Surrogate-model predictions

Crystal & Case & Method & Result \\
\hline
wurtzite GaN & Li_Ga substitutional defect next to an extra Cl atom between lattice sites & ML-estimated HSE06 & binding energy evaluated at mid-gap 2.43 eV \\
4H-SiC & Al on Si's site next to Al on Si's site & estimated HSE06 & binding energy of the -2 complex -0.52 eV \\
ferroelectric orthorhombic HfO2 & extra Fe atom between lattice sites immediately neighbouring In at a site normally held by Hf & ML-estimated HSE06 & binding energy with the Fermi level at mid-gap 0.4 eV \\